Predictions of a model fitted to DFT (not calculations).

Q: What does ML-r2SCAN+rVV10 give for amorphous silicon aluminum oxynitride (Al/(Si+Al) = 0.28, N/(N+O) = 0.83) (remark: a learned potential made the glass)?
A: The average distance between bonded atoms is 1.767 Å.

Q: What does ML-r2SCAN+rVV10 give for amorphous Zn$_{0.56}$Ga$_{0.44}$O$_{1.22}$ (remark: a learned potential made the glass)?
A: The average distance between bonded atoms is 1.935 Å.

Q: What does ML-r2SCAN+rVV10 give for amorphous Ga84Zr16 oxide (remark: a learned potential made the glass)?
A: The average distance between bonded atoms is 1.940 Å.

Q: What does ML-r2SCAN+rVV10 give for amorphous Hf$_{0.64}$Na$_{0.11}$H$_{0.25}$ (mass density 2.357 g cm⁻³) (remark: a learned potential made the glass)?
A: The average distance between bonded atoms is 2.561 Å.

Task: estimate the ML-r2SCAN+rVV10 result for amorphous Si44Al42B14 oxynitride with 32% N (remark: a learned potential made the glass).
Answer: average distance between bonded atoms 1.717 Å

Q: What does ML-DFT (r2SCAN) give for amorphous Al90W8B2 (remark: a learned potential made the glass)?
A: The average distance between bonded atoms is 2.784 Å.

Task: estimate the ML-r2SCAN+rVV10 result for amorphous Nb60Si25La8Zr7 oxide (remark: a learned potential made the glass).
Answer: average distance between bonded atoms 1.963 Å

Task: estimate the ML-r2SCAN+rVV10 result for amorphous Al70Hf22Si8 oxynitride with 42% N (remark: a learned potential made the glass).
Answer: average distance between bonded atoms 1.915 Å

Q: What does ML-r2SCAN+rVV10 give for amorphous In$_{0.68}$Ta$_{0.04}$Se$_{0.28}$ (remark: a learned potential made the glass)?
A: The average distance between bonded atoms is 2.845 Å.

Q: What does ML-r2SCAN+rVV10 give for amorphous In69Sb18W13 oxide (remark: a learned potential made the glass)?
A: The average distance between bonded atoms is 2.093 Å.

Q: What does ML-r2SCAN+rVV10 give for amorphous Ge$_{0.21}$Sb$_{0.36}$Te$_{0.43}$ (remark: a learned potential made the glass)?
A: The average distance between bonded atoms is 2.805 Å.

Task: estimate the ML-r2SCAN+rVV10 result for amorphous Si$_{0.75}$Sr$_{0.17}$Ta$_{0.08}$O$_{1.87}$ (remark: a learned potential made the glass).
Answer: average distance between bonded atoms 1.900 Å